Provenance: each value below was estimated by a machine-learned model emulating the named method, and none was calculated or measured. Some random noise has been added.

For an overlayer of TiAl (101) on anti-CdI2-type Ta2C (01-12) with C at 8.8 atoms per nm² at the buried interface (remark: not checked against measurements), the work of separation after relaxation expected from ML-r²SCAN is about 3.3 J/m^2.
The ML-HSE result for the total neutral-cluster binding energy of the vacancy-dopant cluster S3SbV in Si-I is 10.2 eV.
[ML-r²SCAN] The segregation energy (final minus initial energy as the dopant leaves the semiconductor interior for the best interface site) for an interface between Ga and Ge (001) containing an interstitial Zr atom (remark: an idealized interface) is -2.88 eV.
Evaluating the association energy (isolated defects minus complex) for neutral defects for the Ti_{i}–Ti_{i} complex in zincblende BAs with ML-HSE gives 1.7 eV.
ML-r²SCAN dopant segregation energy (best interface site relative to the semiconductor interior, negative if the interface is preferred) for an interstitial Co atom located at the Si (111)/ReSi boundary (remark: an idealized interface): about -1.9 eV.
Method: ML-r2SCAN+rVV10; property: work of adhesion (energy per area to part the interface into relaxed surfaces, leaving the impurity where the energy is lower); structure: W (110) bonded to Ti-terminated Mn5Si3-type Ti5Si3 (0001) with 2.1 Zr atoms per square nanometre in between (remark: this method has passed no lab check, and failed one on pairs that react); value: 3.5 J/m^2.
Method: ML-HSE; property: association energy for neutral defects (> 0 is attractive); structure: the Li–Cr complex (Li_Si–Cr_Si) in zinc-blende Si0.5Ge0.5 (ordered alloy); value: about 0.75 eV.
The pairing energy (neutral defects, positive = bound) for the (Sb_{Si}–Pt_{i}) defect complex in diamond cubic Si, according to ML-HSE, is 0.4 eV.
ML-HSE | the Zr interstitial neighboring In replacing Si (Zr$_{\mathrm{i}}$–In$_{\mathrm{Si}}$) in zincblende SiGe (F$\bar{4}$3m, ordered alloy) | binding energy (positive if they attract) (between neutral defects) | about 1.44 eV
With ML-r²SCAN, the relaxed separation energy per unit area for Ag (001) in contact with V-terminated cubic perovskite-type SrVO3 (001) across an interface containing an amount of Cr equivalent to 0.56 ML (remark: not checked against measurements) is 1.52 J/m^2.
For S_i-Ti_Be in wurtzite beryllium monoxide, we find the ML-HSE association energy for neutral defects (> 0 is attractive) to be 5.67 eV.
The table lists the ML-HSE binding energy (positive if they attract) (between neutral defects) for Mg_Ge–Se_Ge in α-Ge as 2.60 eV.
Our ML-HSE estimate of the binding energy (positive if they attract) (between neutral defects) for interstitial Fe next to interstitial S in MgO (Fm-3m) is 5.2 eV.
For reference, the ML-HSE pair binding energy (isolated defects minus complex) for neutral defects for a complex of a La atom occupying a Si lattice site and an Y atom occupying a Ge lattice site in zinc-blende Si0.5Ge0.5 (F-43m, cubic, an ordered alloy) is 2.7 eV.
[ML-HSE] The incremental interstitial binding energy for an interstitial Cr atom trapped by a monovacancy with two N substituted in its first shell in diamond-cubic Ge (Fd-3m, No. 227) (remark: all defects neutral) is about 3.56 eV.
Our ML-HSE estimate of the pair binding energy for neutral defects (positive means attraction) for the Li–Br complex (LiGe–BrGe) in zinc-blende GeSi (long-range-ordered alloy) is 3.3 eV.
The ML-r²SCAN data give the segregation energy per atom (most stable interface position minus a position inside the semiconductor) for the VH2/Si (001) heterointerface hosting substitutional In on the Si site (remark: an idealized interface) as -2.1 eV.
